Machine-learning estimates, not calculations

CuBSe$_{2}$ (101) grown on AlInP$_{2}$ (112) [zincblende (110)] | ML-estimated r²SCAN+rVV10 | work of separation 1.12 J/m^2
P63/mmc V2AlC(0001) on Pm-3m NdZn(111) | ML-estimated r²SCAN+rVV10 | work of separation 3.41 J/m^2